Estimates, from a fitted model

For each compound: ML-estimated lattice parameter [Å]; ML-estimated incompressibility [GPa]
Zn0.05Fe0.95Na2GeSe4 (I-42m) | 8.11 31.0
CaTbCoO4 (I4/mmm) | 3.883 153
RbAg2SbSe4 (I-42m) | 7.29 26.6
Ce₀.₈₄Nd₀.₁₆O₁.₉ (Fm3̄m) | 5.694 192
TiIn₂Al (Fm3̄m) | 4.918 85
Ti2PbN (P63/mmc) | 3.235 141
W₀.₁Mo₀.₉B₂ (P6₃/mmc) | 2.953 300
Sn₂N₃ (Ia3̄) | 9.09 178